K2Ba3Ta2W2O15 (space group P-3m1), (0001) surface | ML-r2SCAN | DFT-r2SCAN CO adsorption energy -0.35 eV
BaHgO2 (space group R-3m) | ML-r2SCAN | average lattice thermal conductivity κ$_L$ at 300 K without isotope scattering (Boltzmann transport equation, r2SCAN) 7.1 W/m-K
TaRu$_6$W$_2$C$_3$ (space group Cmcm) | ML-PBEsol | G-modulus 180 GPa
amorphous SiAlON (25.7 at.% Si, 11.5 at.% Al, 50.8 at.% O and 11.9 at.% N) | an ML model of a learned potential | mass density (ρ) 2.55 g/cc
ScGa$_3$S$_6$ (space group R3) | ML-r2SCAN | r2SCAN electronic dielectric constant 8.5
LaInO$_3$/PbSnO$_3$ heterostructure on a (001) NaSbO$_3$ substrate | an ML model of a dielectric-dependent hybrid with spin–orbit coupling (remark: this method failed a lab check) | VBM of the first layer relative to the second layer -0.26 eV
InSnSe$_3$ (space group P$\bar{3}$1m), neutral Se vacancy, Se-rich | ML-r2SCAN+rVV10 | energy of formation 1.46 eV
Mn (space group P4$_1$32), dilute-limit Sb incorporation | ML-r2SCAN | solution enthalpy referenced to the pure solute element -0.15 eV